Neither calculated nor measured, every value below is a machine-learned model's estimate of what the named method would find. Some random noise has been added.

At the ML-predicted r2SCAN level, the relaxed work of separation for the Nb(110)/Zr-ended CaZrO3(010) (orthorhombic perovskite structure) interface with Cr at a dose of 1.0e15 cm^-2 (remark: not checked against measurements) is about 1.4 J/m².
The ML-predicted r2SCAN result for the film-substrate work of separation (including relaxation, with the impurity remaining on the surface where it is more stable) of Bi(0001) on bixbyite-type In2O3(110) with C at 2.1 atoms per nm² trapped beneath the film (remark: not checked against measurements) is about 0.1 J/m2.
With ML-predicted r2SCAN, the impurity-modified work of separation for Rh(001) on anti-rutile-type Ti2N(111) with a sheet density of 1.0e15 O atoms per cm² where the two meet (remark: not checked against measurements) is 1.0 J/m².
[ML-predicted r2SCAN+rVV10] The interfacial work of separation for Cu(111) in contact with MnP-type NiGe(011) across an interface containing O impurities at 7.0e14 cm⁻² (remark: this method has passed no lab check, and failed one on pairs that react) is 2.0 J/m².
The work of separation that ML-predicted r2SCAN assigns to Ag(111) deposited over an amount of Cl equivalent to 0.86 ML on fluorite-type NiSi2(111) (remark: not checked against measurements) is 1.09 J/m2.
In the ML-predicted r2SCAN+rVV10 description of Ag(001) in contact with delafossite-type PdCoO2(01-12) across an interface containing 8.1e14 Ti atoms per square centimetre (remark: this method has passed no lab check, and failed one on pairs that react), the relaxed work of separation is 0.7 J/m2.
For Pt(111) in contact with Ni2B(101) (CuAl2 structure) across an interface containing 3.1 C atoms per square nanometre (remark: this method has passed no lab check, and failed one on pairs that react), ML-predicted r2SCAN+rVV10 gives the interfacial work of separation as about 4.06 J/m2.
The ML-predicted r2SCAN+rVV10 functional places the relaxed work of separation (impurity left on the energetically preferred surface) for Rh(111) on corundum-type Al2O3(0001) with O impurities at 1.0e15 cm⁻² trapped beneath the film (remark: this method failed a lab check: a work of adhesion's change between two substrates) at 1.0 J/m2.
We report the ML-predicted r2SCAN relaxed work of separation (cost per unit area of detaching the film, with the impurity on the more favourable face) for ZrO2(111) (baddeleyite structure) covered first with C at 0.50 monolayer coverage and then with RuAl(110) (remark: not checked against measurements) as 0.6 J/m2.
Next is NaF(001) (rock salt structure) covered first with 3.2 Cl atoms per square nanometre and then with Cr(110) (remark: this method failed a lab check: a work of adhesion's change between two substrates), where ML-predicted r2SCAN+rVV10 puts the relaxed adhesion energy (work per area to split the interface, minimized over which surface keeps the impurity) at 0.26 J/m².
Result for an overlayer of W(110) on B-ended ScB2(11-21) (aluminium diboride structure) with F at a dose of 4.8e14 cm^-2 at the buried interface (remark: not checked against measurements), ML-predicted r2SCAN level, relaxed work of adhesion: 2.3 J/m².
For the relaxed separation work for an interface holding 6.5 H atoms per square nanometre between Cu(111) and Sc-ended ScB2(0001) (aluminium diboride structure) (remark: not checked against measurements), the ML-predicted r2SCAN value is 2.3 J/m2.
ML-predicted r2SCAN | a layer of Bi(0001) on a substrate of OsB2(110) (ruthenium diboride structure) with 9.0e14 atoms/cm² of S sandwiched between them (remark: not checked against measurements) | relaxed separation work (lower of the values for leaving the impurity on the film or on the substrate) | about 0.09 J/m²
The value we adopt for the ML-predicted r2SCAN+rVV10 interfacial work of separation of an interface holding 0.27 ML of H between Fe(110) and Ni2Si(210) (Co2Si structure) (remark: this method has passed no lab check, and failed one on pairs that react) is about 3.64 J/m2.
The ML-predicted r2SCAN+rVV10 relaxed work of separation (impurity left on the energetically preferred surface) for Ag(111) on rock salt-type TiN(110) with an amount of H equivalent to 0.55 ML trapped beneath the film (remark: this method has passed no lab check, and failed one on pairs that react) is 1.1 J/m2.
